ML-r2SCAN with HSE06 band edges gives Ti₅Sn₃/3C-SiC (100) (remark: this method failed a lab check) a hole Schottky barrier of 1.94 eV.
ML-r2SCAN with HSE06 band edges gives ZrNi on AlN(0001) (remark: this method failed a lab check) a hole Schottky barrier of 2.87 eV.
ML-r2SCAN with HSE06 band edges predicts that MgEr/AlN (0001) (remark: this method failed a lab check; 4f levels left out) has a hole Schottky barrier of 3.16 eV.
ML-r2SCAN with HSE06 band edges predicts that NiAl on AlN(10-10) (remark: this method failed a lab check) has a hole Schottky barrier of 2.99 eV.
ML-r2SCAN with HSE06 band edges gives ZrW₂/ZnO (10-10) (remark: this method failed a lab check) a hole Schottky barrier of 2.72 eV.
ML-r2SCAN with HSE06 band edges gives Zr3Ga2 on Si(111), with segregated Cl (remark: this method failed a lab check) a hole Schottky barrier of 0.76 eV.
ML-r2SCAN with HSE06 band edges gives PdSn/6H-SiC (0001) (remark: this method failed a lab check) a hole Schottky barrier of 1.61 eV.
ML-r2SCAN with HSE06 band edges gives CaSi/3C-SiC (100) (remark: this method failed a lab check) a hole Schottky barrier of 1.83 eV.
ML-r2SCAN with HSE06 band edges predicts that Ti₃Rh₅/Ge (110) (remark: this method failed a lab check) has a hole Schottky barrier of 0.08 eV.
ML-r2SCAN with HSE06 band edges gives Ti₃Pt/SiGe (100) (remark: this method failed a lab check) a hole Schottky barrier of 0.53 eV.
ML-r2SCAN with HSE06 band edges predicts that Sc₃In/ZnO (0001) (remark: this method failed a lab check) has a hole Schottky barrier of 2.88 eV.
ML-r2SCAN with HSE06 band edges gives LaC2 on AlGaAs2(110) (remark: this method failed a lab check) a hole Schottky barrier of 1.02 eV.